According to ML-r2SCAN+U+rVV10, Rb2Mg5Ta2Tl3V3Br30 [P21/m] has a mean electron effective mass of 11.6 electron masses.

At the ML-r2SCAN+rVV10 level, a TiAg4Te4(102) slab [I-42m] (from the bulk band edges) shows an ionization potential of 5.29 eV.

At the ML-r²SCAN level, AlSi [Pm-3m] (remark: without LO-TO splitting) shows a highest zone-center phonon frequency of 297 cm⁻¹.

At the ML-GGA-PBEsol level, GaZn3Y2 [Pmm2] shows a bulk modulus of 78 GPa.